ML estimates (not calculations).

ML-r2SCAN+U run on Sr2TiGeO6 (space group #225), T = 300 K finished: four-phonon share of heat-carrying phonon scattering in per cent = 11.1
ML-DFT (r2SCAN) run on CrRu3Ga2 (space group #164) finished: ρ × λ (best axis) = 12.0 ×10⁻¹⁶ Ω m²
ML-DFT (r2SCAN) run on lithium hexahydroxostannate (space group #14) finished: highest zone-centre LO frequency = 3691 cm^-1
ML-DFT (r2SCAN) run on CaLa3Nd4Co12 (space group I-4m2) finished: reflectance at 550 nm = 55.4 %
ML-r2SCAN+rVV10 run on Na2CaCdSb2 (space group #115) finished: energy separation between the two highest valence bands = 0.004 eV
ML-hybrid DFT (HSE06) run on YBrO4 (space group #88), Br_Y defect (remark: further charges may be stable) finished: charge-state transition level (1+/0) under the CBM = 3.70 eV
ML-DFT (r2SCAN) run on ScInAl2O6 (space group Pmc21) finished: predicted direct-gap volume deformation potential a_V = -7.75 eV
ML-DFT (r2SCAN) run on Sr33Al8Cu2Sn30Rh6 (space group #139) finished: ΔE_f with SOC = -0.66 eV atom⁻¹
ML-r2SCAN+rVV10 run on C10H22Cl2CuAs2 (space group #5) finished: predicted slope of E_g versus the natural logarithm of volume = -0.01 eV
ML-r2SCAN with HSE06 band edges run on BaHfThB4PbO12 (space group #2), Ba_i defect, under the most favorable growth conditions for the defect (remark: further charges may be stable) finished: defect formation energy of the +1 charge state for E_F at the valence band edge = 2.13 eV
ML-DFT (r2SCAN) run on YSc2ZrAs4 (space group #10) finished: predicted E_g (with SOC) = 0.00 eV
ML-r2SCAN+rVV10 shifted to the HSE06 gap run on BaGa4P4Te (space group #160) finished: refractive index along the c axis at 589 nm = 3.43